Estimates, from a fitted model

compound | ML-estimated energy of formation [eV/atom]
silver cobalt oxide (Ag2CoO2) (Immm): -0.67
AsIrF6: -1.72
iridium copper oxide (Ir2CuO4): -0.77
MnNiPt3O9: -0.94
Ca3NbAl6FeO16: -3.21
MnRh2 intermetallic: -0.23
copper gold sulfide (Cu1.94Au0.02S): -0.27
aluminum cadmium thallium chloride (Al2CdTl2Cl10): -1.57
ZnH6SO7: -1.32
Ca6SnPt2PbO12: -2.35
CuH14SO11: -1.08
sodium europium titanium oxide (Na3EuTi3O9): -3.06
Ga3PCl12: -1.21
lithium samarium fluoride (LiSmF4): -4.05
HfSc5Ga9 intermetallic: -0.66
As2Sn5: -0.09